Approximate values from a learned model for possibly hypothetical materials (not first-principles results):

Im-3m Na(100) on Fd-3m LiGa(110) / ML-r²SCAN+rVV10 (remark: this method failed a lab check) / ideal work of separation (W_sep) 0.8 J m⁻²
P-62m TaN(10-11) on Imma BaAg2(011), fit 2 / ML-r²SCAN+rVV10 (remark: this method failed a lab check) / ideal work of separation (W_sep) 1.5 J m⁻²
tetragonal PbTiO₃(210) grown on Bi₂Te₂Se(0001) / ML-r²SCAN+rVV10 (remark: this method failed a lab check) / ideal work of separation (W_sep) 0.4 J m⁻²
ZrSi₂(010) grown on ZnAs(001) / ML-r²SCAN+rVV10 (remark: this method failed a lab check) / ideal work of separation (W_sep) 1.9 J m⁻²
CaTiSiO₅(100) grown on CdTe(111)B / ML-r²SCAN+rVV10 (remark: this method failed a lab check) / ideal work of separation (W_sep) 0.5 J m⁻²
R-3 Mo3Te4(10-11) on Fm-3m Co2MnSi(111), fit 3 / ML-r²SCAN+rVV10 (remark: this method failed a lab check) / ideal work of separation (W_sep) 2.2 J m⁻²
CaWO₄(001) grown on RbDyO₂(101̄1) / ML-r²SCAN+rVV10 (remark: this method failed a lab check) / ideal work of separation (W_sep) 0.6 J m⁻²
BeSe(110) grown on ZnGeN₂(010), coincidence cell 2 / ML-r²SCAN+rVV10 (remark: this method failed a lab check) / ideal work of separation (W_sep) 1.1 J m⁻²
Fe₃C(010) grown on B₆P(101̄1), coincidence cell 3 / ML-r²SCAN+rVV10 (remark: this method failed a lab check) / ideal work of separation (W_sep) 3.9 J m⁻²
Pt(110) grown on Ti₃B₄(001), coincidence cell 2 / ML-r²SCAN+rVV10 (remark: this method failed a lab check) / ideal work of separation (W_sep) 5.3 J m⁻²
ScAs(100) grown on HoTe(100) / ML-r²SCAN+rVV10 (remark: this method failed a lab check) / ideal work of separation (W_sep) 1.1 J m⁻²
Gd₃BiO₃(201̄) grown on BaIn₄O₇(110) [C2/c] / ML-r²SCAN+rVV10 (remark: this method failed a lab check) / ideal work of separation (W_sep) 1.9 J m⁻²
HgIn(112̄0) grown on HfB₂(101̄1) / ML-r²SCAN+rVV10 (remark: this method failed a lab check) / ideal work of separation (W_sep) 1.9 J m⁻²
BaSiO₃(001) grown on GaAs(110) / ML-r²SCAN+rVV10 (remark: this method failed a lab check) / ideal work of separation (W_sep) 0.5 J m⁻²
BaSiO₃(001) grown on BeS(110) / ML-r²SCAN+rVV10 (remark: this method failed a lab check) / ideal work of separation (W_sep) 0.8 J m⁻²
NbSe₂(0001) grown on TaP(001) / ML-r²SCAN+rVV10 (remark: this method failed a lab check) / ideal work of separation (W_sep) 2.9 J m⁻²
MgO₂H₂(0001) grown on Ba₂TiO₄(010) / ML-r²SCAN+rVV10 (remark: this method failed a lab check) / ideal work of separation (W_sep) 0.7 J m⁻²
rhombohedral MoS₂(0001) grown on ZnSe(111)A, coincidence cell 3 / ML-r²SCAN+rVV10 (remark: this method failed a lab check) / ideal work of separation (W_sep) 0.4 J m⁻²
Li(100) grown on CsAu(110) / ML-r²SCAN+rVV10 (remark: this method failed a lab check) / ideal work of separation (W_sep) 0.7 J m⁻²
Sr₂In₂O₅(100) grown on GaSe(0001) [P6₃/mmc] / ML-r²SCAN+rVV10 (remark: this method failed a lab check) / ideal work of separation (W_sep) 0.4 J m⁻²
Nb₄O₅(100) grown on cubic C(110) / ML-r²SCAN+rVV10 (remark: this method failed a lab check) / ideal work of separation (W_sep) 4.1 J m⁻²
P4/nmm CuMnAs(100) on P4/mmm FeNi(101) / ML-r²SCAN+rVV10 (remark: this method failed a lab check) / ideal work of separation (W_sep) 3.0 J m⁻²
NaBr(100) grown on InGaZnO₄(112̄0) / ML-r²SCAN+rVV10 (remark: this method failed a lab check) / ideal work of separation (W_sep) 0.6 J m⁻²
hexagonal GaN(0001)A grown on SiSe₂(100) / ML-r²SCAN+rVV10 (remark: this method failed a lab check) / ideal work of separation (W_sep) 1.0 J m⁻²
MoSi₂(101) grown on rhombohedral GeTe(112̄0) / ML-r²SCAN+rVV10 (remark: this method failed a lab check) / ideal work of separation (W_sep) 1.4 J m⁻²
MnIr(112) grown on Sc₂O₃(100) / ML-r²SCAN+rVV10 (remark: this method failed a lab check) / ideal work of separation (W_sep) 2.0 J m⁻²
trigonal La₂O₃(0001) grown on hexagonal ZnS(0001)A [4H polytype] / ML-r²SCAN+rVV10 (remark: this method failed a lab check) / ideal work of separation (W_sep) 1.0 J m⁻²
AlB2-type YSi₂(101̄1) grown on CaS(100) / ML-r²SCAN+rVV10 (remark: this method failed a lab check) / ideal work of separation (W_sep) 0.6 J m⁻²
ScPt₃(111) grown on Ba₃SnO(100) / ML-r²SCAN+rVV10 (remark: this method failed a lab check) / ideal work of separation (W_sep) 2.1 J m⁻²
Ga(100) grown on Ta₅Si₃(110) / ML-r²SCAN+rVV10 (remark: this method failed a lab check) / ideal work of separation (W_sep) 3.4 J m⁻²
MgH₂(100) grown on BaSnO₃(100), coincidence cell 4 / ML-r²SCAN+rVV10 (remark: this method failed a lab check) / ideal work of separation (W_sep) 1.4 J m⁻²
Ca₂AsI(101̄4) grown on Si(110), coincidence cell 3 / ML-r²SCAN+rVV10 (remark: this method failed a lab check) / ideal work of separation (W_sep) 1.0 J m⁻²